| Formula | Symmetry | System | Theory | Remark | Result |
|---|---|---|---|---|---|
| barium cobalt germanide BaCoGe | No. 67 | barium vacancy migration, path: the easiest | ML-r2SCAN on a learned potential's paths | - | activation barrier for hopping 0.74 eV |
| iron vanadium oxide Fe3V5O16 | No. 3 | (100)-oriented surface | ML-r²SCAN | - | surface energy per unit area 0.66 J/m^2 |
| Mo4GeAs3 | No. 6 | - | ML-r²SCAN | - | predicted electronic band gap 0.00 eV |
| Au2NbAl intermetallic | No. 225 | (111)-oriented surface | ML-PBEsol | - | E_vac − E_F 4.88 eV |
| BeF2(10-11) (P3121)/ScAlN2(110) (Pmc21) [wurtzite (10-10)] | - | - | ML-r2SCAN+rVV10 with HSE06 band edges | - | valence band offset (film relative to the substrate) -5.27 eV |
| Mg7Ti2CoMo4P2O25 | No. 15 | - | ML-r2SCAN+U and PBEsol+U | - | optical dielectric constant 4.61 |
| ZnCuPt2Au | Cm | - | ML-r²SCAN | - | K_0 189 GPa |
| Mg8In3GaAg4Te16 | No. 19 | - | ML-HSE06 | - | optical dielectric constant 6.42 |
| B2O2IBr | P4mm | - | ML-r2SCAN+rVV10 | - | m_h* 0.92 m₀ |
| Dy2O2(O2) | No. 164 | - | ML-HSE06 | 4f levels left out | predicted electronic band gap 4.98 eV |
| strontium gallium tin phosphide Sr2GaSnP | No. 11 | C_{P} defect | ML-r2SCAN+rVV10 with HSE06 band edges | further charges may be stable | (0/-1) CTL above the VBM 0.08 eV |
| Ba9Sr3Zn3GaRh2 | P-6m2 | - | ML-r2SCAN+rVV10 | - | Drude plasma frequency 1.54 eV |
| MgSiAs2 | No. 122 | - | ML-HSE06 with spin-orbit coupling where it matters, averaged at 300 K, over all directions | - | HSE06 mean hole effective mass m_h* 0.39 m₀ |
| Ti4Cr2B3N3 | No. 1 | - | ML-r²SCAN | - | predicted electronic band gap 0.00 eV |
| Ti2Nb3AlNi14 | P1 | (110) surface | ML-r²SCAN | - | E_vac − E_F 4.48 eV |
| sodium lithium phosphide NaLi2P | No. 225 | - | ML-r2SCAN+rVV10, quasi-harmonic to first order | - | r2SCAN-calculated average linear thermal expansivity at room temperature 32.9 ×10⁻⁶ K⁻¹ |